Estimated by a model fitted to DFT

Calculations on GaP(100) (F4̄3m) with a NaMgF₃(010) (Pnma) overlayer with surrogate r2SCAN+rVV10 yield a work of separation (WoS) of 0.81 J/m2.
With surrogate r2SCAN+rVV10, we obtain for BaTiO₃(112̄0) (R3m) with a CaI₂(0001) (P3̄m1) overlayer a work of separation (WoS) of 0.27 J/m2.
Calculations on Pt₂Ge(101̄0) (P6̄2m) with a TiSi₂(010) (Cmcm) overlayer with surrogate r2SCAN+rVV10 yield a work of separation (WoS) of 3.72 J/m2.
With surrogate r2SCAN+rVV10, we obtain for Pnma Ni2Si(001) on Fm-3m Au(111) a work of separation (WoS) of 2.82 J/m2.
Calculations on SrTiO₃(100) (Pm3̄m) with a SmRh(100) (Pm3̄m) overlayer with surrogate r2SCAN+rVV10 (remark: this method failed a lab check: work of separation) yield a work of separation (WoS) of 2.67 J/m2.
Calculations on Cmcm Pd3S(001) on R-3m KPrO2(0001) with surrogate r2SCAN+rVV10 (remark: this method failed a lab check: work of separation) yield a work of separation (WoS) of 0.73 J/m2.
Calculations on CuPd(110)/baddeleyite-type HfO₂(111) with surrogate r2SCAN+rVV10 (remark: this method failed a lab check: a work of adhesion's change between two substrates) yield an interfacial cleavage energy of 1.21 J/m2.
With surrogate r2SCAN+rVV10, we obtain for Nb₅B₆(010) (Cmmm) with a NiSi(111) (Pnma) overlayer a work of separation (WoS) of 4.76 J/m2.
With surrogate r2SCAN+rVV10, we obtain for MgPd(111) (Pm3̄m) with a Ni₃N(0001) (P6₃22) overlayer a work of separation (WoS) of 3.37 J/m2.
With surrogate r2SCAN+rVV10, we obtain for Zn(0001)/MgB-terminated MgB₂(101̄4) (remark: this method has passed no lab check, and failed one on pairs that react) an interfacial cleavage energy of 1.71 J/m2.
Calculations on Fd-3m HfW2(100) on Im-3m Nb(110) with surrogate r2SCAN+rVV10 yield a work of separation (WoS) of 4.53 J/m2.
With surrogate r2SCAN+rVV10, we obtain for Fm-3m TbAs(100) on P63/mmc Ti3AlC2(0001) a work of separation (WoS) of 2.53 J/m2.